| Crystal | Symmetry | Case | Method | Remark | Result |
|---|---|---|---|---|---|
| Rh6Hf5Mg(100) | I4/mmm | - | ML-RPBE | - | E_vac − E_F 4.03 eV |
| Au2Hf2H | P-4m2 | - | ML-r2SCAN | - | enthalpy of formation -0.49 eV atom⁻¹ |
| AlPtY(301) | Pnma | - | ML-r2SCAN | - | E_vac − E_F 3.64 eV |
| LiLuOSe | P4/nmm | - | ML-r2SCAN | - | conduction-band effective mass 0.79 mₑ |
| Au2Zr2Mg | P4/mbm | - | ML-r2SCAN | - | predicted E_gap 0.00 eV |
| Cu with N in solid solution (800 K) | - | - | ML-r2SCAN | - | GB segregation free energy -0.57 eV |
| 1L-PtTe2 in contact with RuAl(110) | - | - | ML-r²SCAN+rVV10 with HSE06 band edges | this method failed a lab check | n-type SBH 0.96 eV |
| In3Sn2Sb | P63/mmc | (10-13) surface | ML-r²SCAN+rVV10 | - | surface formation energy 0.54 J m⁻² |
| amorphous Y79Hf14Zr7 oxynitride with 50% N | - | - | ML-r²SCAN+rVV10 | a learned potential made the glass | Young's modulus E 112 GPa |
| Zn4Y3Ge4(013) | Immm | - | ML-r2SCAN | - | surface formation energy 0.94 J m⁻² |
| Cu(C4H4N2)(SCN) | P2_1 | N-site Zn | ML-DD-RSH-CAM | further charges may be stable | acceptor level (0/−) above E_v 2.03 eV |
| BiAgCu12Y3LiP9 | P4/mmm | neutral Bi-site vacancy, Bi-rich growth conditions | ML-r²SCAN+rVV10 | - | formation energy E_f 0.18 eV |
| ordered Hf0.25Zr0.75 | P6/mmm | interstitial Zr (Zr(i)) diffusion, path: the easiest | ML-r²SCAN on a learned potential's paths | - | E_m 0.43 eV |
| Cs2CuF6 | I4/mmm | - | ML-r2SCAN | - | clamped-ion dielectric permittivity ε(∞) 2.74 |
| VSeI3 | Cmc21 | (001) surface | an ML model of the study of adsorption in HSE06 (starting from r²SCAN+rVV10's structures) | - | H adsorption energy (HSE06) 0.53 eV |
| InMg2SbN4 | Pmn2_1 | In-site Sn | ML-r²SCAN with HSE06 band edges | further charges may be stable | donor level (+/0) above E_v 2.22 eV |
| Cu8Mg3Lu2Si3Se4S12 | P-1 | neutral Mg-site vacancy, Mg-rich growth conditions | ML-r2SCAN | - | formation energy E_f 3.58 eV |
| Pt2Au4In | I4/mmm | - | ML-r2SCAN | - | electrical resistivity at 300 K 5.8 uOhm cm |
| In2NaPSe2 | I-4m2 | - | ML-HSE06 | - | predicted E_gap 1.60 eV |
| Ga2ScHf | P4/mmm | - | ML-r2SCAN | - | bare plasma frequency ω_pl 4.84 eV |
| Mg2LaH7 | P4_12_12 | - | ML-r2SCAN | - | bulk elastic modulus 64 GPa |
| SmK3Sb2 | Ibam | - | ML-HSE06 | 4f levels left out | predicted E_gap 1.67 eV |
| Rb2Mn3Se4 | Ibam | - | ML-HSE06 | - | predicted E_gap 3.32 eV |
| RuNbP | F-43m | - | ML-r²SCAN+rVV10 | - | direction-averaged phonon thermal conductivity of the isotopically pure crystal at room temperature from the Boltzmann transport equation with r2SCAN 45 W/mK |
| SnMnP2 | I-42d | - | ML-HSE06 with spin-orbit coupling where it matters, averaged at 300 K, over all directions | - | average effective mass of holes with the HSE06 hybrid functional 0.87 mₑ |
| GaSb | F-43m | pair of Ga_Sb and Sb_Ga antisite defects, charge: 0 | ML-r2SCAN | - | formation energy of a close antisite pair 1.37 eV |
| amorphous silicon lanthanum oxynitride (Si0.87La0.13O1.456N0.32) | - | - | ML-r2SCAN | a learned potential made the glass | predicted E_g including tail states 3.58 eV |
| Ti3N4 | P31c | interstitial Ti | ML-DD-RSH-CAM | further charges may be stable | donor level (+/0) above E_v 1.72 eV |
| Nb2Zn2CuB2Ru2 | Pnnm | - | ML-r2SCAN | - | predicted E_gap 0.00 eV |
| largely disordered LuNb on amorphous HfSiO4 | - | - | ML-r2SCAN | a learned potential made the glass; this method failed a lab check | eWF 3.70 eV |
| a-Zr0.51Nb0.49O2.24 | - | - | ML-r2SCAN | a learned potential made the glass | static relative permittivity ε_r 23.4 |
| Sn2Cd | R-3m | - | ML-r²SCAN+rVV10 | - | enthalpy of formation 0.11 eV atom⁻¹ |